At the ML-DFT (r2SCAN) level, the cesium–boron anti-site defect pair in trigonal Cs2SnGeB2O6 (P-31c, #163) (charge: 0) shows a formation energy of a pair of neighbouring anti-site defects of 5.68 eV. At the ML-DFT (r2SCAN) level, the lead–rhodium anti-site defect pair in cubic Rh6Pb2B (Fm-3m, #225) (charge: 0) shows a formation energy of a pair of neighbouring anti-site defects of 2.89 eV. According to ML-r2SCAN+U, the germanium–vanadium anti-site defect pair in orthorhombic V2GeO5 (Fddd, #70) (charge: 0) has a formation energy of a pair of neighbouring anti-site defects of 1.84 eV. According to ML-DFT (r2SCAN), Sn and P on each other's sites in SnP2O7 (Pa-3) (charge: 0) has a formation energy of a pair of neighbouring anti-site defects of 4.15 eV. At the ML-r2SCAN+rVV10 level, the tellurium–selenium anti-site defect pair in triclinic Sr4Se3Te (P-1, #2) (charge: 0) shows a formation energy of a pair of neighbouring anti-site defects of 0.09 eV. According to ML-DFT (r2SCAN), the silicon–zinc anti-site defect pair in hexagonal CaZnSi (P-6m2, #187) (charge: 0) has a formation energy of a pair of neighbouring anti-site defects of 0.57 eV. At the ML-DFT (r2SCAN) level, the scandium–copper anti-site defect pair in hexagonal Sc3Al7V11Cu9 (P6/mmm, #191) (charge: 0) shows a formation energy of a pair of neighbouring anti-site defects of 1.57 eV. At the ML-DFT (r2SCAN) level, Mg and Ti on each other's sites in MgTiGa2 (P4/mmm) (charge: 0) shows a formation energy of a pair of neighbouring anti-site defects of 0.58 eV. According to ML-DFT (r2SCAN), the nickel–zinc anti-site defect pair in tetragonal NiZrZn (P4mm, #99) (charge: 0) has a formation energy of a pair of neighbouring anti-site defects of 0.43 eV. According to ML-DFT (r2SCAN), the germanium–rhodium anti-site defect pair in monoclinic PrGe2Ir6RhAu3 (P21/m, #11) (charge: 0) has a formation energy of a pair of neighbouring anti-site defects of 0.69 eV. At the ML-r2SCAN+rVV10 level, the antimony–yttrium anti-site defect pair in monoclinic Y5BiSb (C2/c, #15) (charge: 0) shows a formation energy of a pair of neighbouring anti-site defects of 2.61 eV. According to ML-DFT (r2SCAN), the phosphorus–antimony anti-site defect pair in cubic Cu8SbP7 (F-43m, #216) (charge: 0) has a formation energy of a pair of neighbouring anti-site defects of 0.09 eV. At the ML-DFT (r2SCAN) level, Al and Y on each other's sites in YIn2Al20 (Fd-3m) (charge: 0) shows a formation energy of a pair of neighbouring anti-site defects of 1.39 eV. According to ML-r2SCAN+rVV10, the arsenic–aluminum anti-site defect pair in tetragonal Al2AsP (I-42d, #122) (charge: 0) has a formation energy of a pair of neighbouring anti-site defects of 3.25 eV. According to ML-DFT (r2SCAN), the copper–zinc anti-site defect pair in monoclinic Cu2ZnCr2S5 (Cm, #8) (charge: 0) has a formation energy of a pair of neighbouring anti-site defects of 0.03 eV. At the ML-DFT (r2SCAN) level, Al and V on each other's sites in AlVMoS (P63/mmc) (charge: 0) shows a formation energy of a pair of neighbouring anti-site defects of 1.08 eV. At the ML-DFT (r2SCAN) level, the indium–zirconium anti-site defect pair in rhombohedral ZrAu9In2 (R-3m, #166) (charge: 0) shows a formation energy of a pair of neighbouring anti-site defects of 0.41 eV. At the ML-DFT (r2SCAN) level, Al and In on each other's sites in Cr3Al9In (P63/mmc) (charge: 0) shows a formation energy of a pair of neighbouring anti-site defects of 0.36 eV. At the ML-DFT (r2SCAN) level, Sr and Hf on each other's sites in Sr2HfRuO6 (P21/c) (charge: 0) shows a formation energy of a pair of neighbouring anti-site defects of 2.76 eV. At the ML-r2SCAN+rVV10 level, the mercury–magnesium anti-site defect pair in tetragonal Mg3HgTe4 (I-42m, #121) (charge: 0) shows a formation energy of a pair of neighbouring anti-site defects of 0.03 eV. According to ML-DFT (r2SCAN), the copper–palladium anti-site defect pair in rhombohedral Y2Pd2Cu15 (R-3m, #166) (charge: 0) has a formation energy of a pair of neighbouring anti-site defects of -0.04 eV. According to ML-DFT (r2SCAN), the cadmium–selenium anti-site defect pair in monoclinic Se2CdZnS4 (P21/m, #11) (charge: 0) has a formation energy of a pair of neighbouring anti-site defects of 1.23 eV. At the ML-DFT (r2SCAN) level, Ga and Mo on each other's sites in CaGa7Mo14C2N7 (P63/mmc) (charge: 0) shows a formation energy of a pair of neighbouring anti-site defects of 2.55 eV. At the ML-DFT (r2SCAN) level, the antimony–rhodium anti-site defect pair in arsenopyrite-type rhodium diantimonide (charge: 0) shows a formation energy of a pair of neighbouring anti-site defects of 4.38 eV.